## BaGeSi2O6 (Cmcm)
ML-DFT-r2SCAN results
bulk modulus divided by modulus of rigidity: 1.90

## La2Pd12Si7 (P-3)
ML-DFT-r2SCAN results
bulk modulus divided by modulus of rigidity: 3.06

## Rh6Zn5In (Immm)
ML-DFT-r2SCAN results
bulk modulus divided by modulus of rigidity: 2.31

## Hf2Co5B4 (Fmmm)
ML-DFT-r2SCAN results
bulk modulus divided by modulus of rigidity: 1.78

## Pt3Cu2Ga (P-3m1)
ML-DFT-r2SCAN results
bulk modulus divided by modulus of rigidity: 3.64

## C14H20LiBr4O12Zn (P-1)
ML-r2SCAN+rVV10 results
bulk modulus divided by modulus of rigidity: 2.39

## Eu3TmH9 (I4_1)
ML-DFT-r2SCAN results
bulk modulus divided by modulus of rigidity: 1.48

## Sc4C2N (R-3m)
ML-DFT-r2SCAN results
bulk modulus divided by modulus of rigidity: 1.70

## Ti6Co2In (P-62m)
ML-DFT-r2SCAN results
bulk modulus divided by modulus of rigidity: 2.53

## Ta12H10Cu2N4O8 (P2_1/c)
ML-r2SCAN+rVV10 results
bulk modulus divided by modulus of rigidity: 2.27

## ordered LaAl0.8Ga0.2 (P4/mmm)
ML-DFT-r2SCAN results
bulk modulus divided by modulus of rigidity: 1.78

## BaLa6ThAs7S (P4/mmm)
ML-r2SCAN+rVV10 results
bulk modulus divided by modulus of rigidity: 1.67

## NbRuRhLa (Pmmm)
ML-DFT-r2SCAN results
bulk modulus divided by modulus of rigidity: 4.82

## SrCaLa2Ag4 (Imma)
ML-DFT-r2SCAN results
bulk modulus divided by modulus of rigidity: 2.57

## Mg10Ag3Pd3 (P-62m)
ML-DFT-r2SCAN results
bulk modulus divided by modulus of rigidity: 2.32

## Nb12FeAs3 (Pmmm)
ML-DFT-r2SCAN results
bulk modulus divided by modulus of rigidity: 2.10